Rough figures, taken from calculations and perturbed at random

At the approximate HSE06 level, one Ca atom in place of a host Al atom next to substitutional Ge on the Al site in α-Al2O3 shows a reaction energy gain for Ca_Al(0) + Ge_Al(+1) → Ca_Al–Ge_Al(+1) of 0.1 eV.
At the approximate HSE06 level, the Ga_In-Zn_In pair in bixbyite In2O3 in Ia-3 shows a stabilization energy of the pair in Ga_In(0) + Zn_In(-1) → Ga_In–Zn_In(-1) of 0.11 eV.
According to approximate HSE06, the Ga_Hf-Mg_Hf complex in HfZrO4 in Pc (an ordered alloy) (remark: some electrons of Ga_Hf–Mg_Hf(-5) may be the host's own; Ga_Hf–Mg_Hf(-5) may not be converged; the host may rearrange around Ga_Hf–Mg_Hf(-5); some electrons of Ga_Hf(-3) may be the host's own; the host may rearrange around Ga_Hf(-3)) has a binding energy (Fermi level at the conduction band's bottom) of -0.88 eV.
At the approximate HSE06 level, substitutional Y on the Zr site immediately neighbouring substitutional P on the Si site in zircon (ZrSiO4) shows a binding energy when E_F lies at mid-gap of 0.92 eV.
According to approximate HSE06, Ca on Y's site next to F on O's site in bixbyite Y2O3 has a binding energy for E_F pinned at the conduction band's bottom of 0.02 eV.
According to approximate HSE06, a nearest-neighbor pair of Zr substituting for Al and C at a N site in wurtzite AlN has a neutral binding energy of 3.76 eV.
According to approximate HSE06, substitutional S on the O site and S substituting for O on neighbouring sites in α-quartz SiO2 in P3221 has a binding energy for S_O(0) + S_O(0) → S_O–S_O(0) of -0.03 eV.
According to approximate HSE06, phosphorus in place of one carbon atom beside an arsenic atom occupying a carbon site in C in Fd-3m has a complex binding energy, As_C(+1) + P_C(+1) → As_C–P_C(+2) of -2.71 eV.
According to approximate HSE06, Be on B's site next to Be on B's site in c-BN (remark: a level of Be_B–Be_B(0) may be missing) has an energy gain upon Be_B(-1) + Be_B(-1) + 2 h⁺ → Be_B–Be_B(0) of 0.85 eV.
According to approximate HSE06, a nearest-neighbor pair of substitutional Ta on the Hf sublattice and Sn in place of one Hf atom in monoclinic HfO2 in P21/c (remark: some electrons of Sn_Hf–Ta_Hf(-3) may be the host's own) has an energy released by the reaction Sn_Hf(-2) + Ta_Hf(-1) → Sn_Hf–Ta_Hf(-3) of -0.5 eV.
At the approximate HSE06 level, the B_Ga-In_Ga complex in wurtzite GaN in P63mc shows a Fermi-level-dependent binding energy at the conduction band's bottom of 0.59 eV.
At the approximate HSE06 level, Al on Zr's site next to Mg on Zr's site in monoclinic ZrO2 (remark: the host may rearrange around Al_Zr–Mg_Zr(-1)) shows a binding energy of the -1 complex of 0.95 eV.
At the approximate HSE06 level, As on Ge's site next to a vacancy of O in rutile GeO2 shows a binding energy (positive if they attract) (As_Ge(+1) + v_O(+2) → As_Ge–v_O(+3)) of -0.88 eV.
According to approximate HSE06, the 1NN complex of B substituting for Si with Te occupying one Si site in silicon has a binding energy of the neutral pair of 1.68 eV.
According to approximate HSE06, the 1NN complex of O on the C sublattice with As on the Si sublattice in 4H-SiC in P63mc has a complex binding energy, As_Si(+1) + O_C(+2) → As_Si–O_C(+3) of -1.44 eV.
According to approximate HSE06, a complex of one H atom in an interstitial position and an empty Sn lattice site at nearest-neighbour separation in cassiterite (SnO2) (remark: v_Sn–H_i can rearrange into a lower defect; v_Sn(-4) may not be converged; v_Sn can rearrange into a lower defect) has a binding energy evaluated at the conduction band's bottom of 3.03 eV.
According to approximate HSE06, zinc substituting for gallium beside hafnium substituting for gallium in β-Ga2O3 has a binding energy (positive if they attract) (between neutral defects) of 3.74 eV.
At the approximate HSE06 level, the In_Zn-V_O complex in wurtzite ZnO shows a binding energy for E_F pinned at the conduction band's bottom of 0.64 eV.
According to approximate HSE06, niobium on the titanium site next to a V_Ti vacancy in tetragonal SrTiO3 in I4/mcm (remark: sensitive to the host's soft mode; the perfect host can distort, which the reference lacks; the host may rearrange around Nb_Ti–v_Ti(+1); Nb_Ti–v_Ti can rearrange into a lower defect; the host may rearrange around v_Ti(0); v_Ti can rearrange into a lower defect) has an energy lowering upon pairing, Nb_Ti(+1) + v_Ti(0) → Nb_Ti–v_Ti(+1) of -0.16 eV.
At the approximate HSE06 level, a nearest-neighbor pair of a vacancy on the Ga site and substitutional Se on the As sublattice in zinc-blende GaAs (remark: v_Ga can rearrange into a lower defect) shows a binding energy when E_F lies at the conduction band's bottom of 1.59 eV.
At the approximate HSE06 level, Ti on the Hf site next to a vacancy on the O site in hafnon, HfSiO4 shows a charge-conserving binding energy for Ti_Hf(-2) + v_O(0) → Ti_Hf–v_O(-2) of 0.86 eV.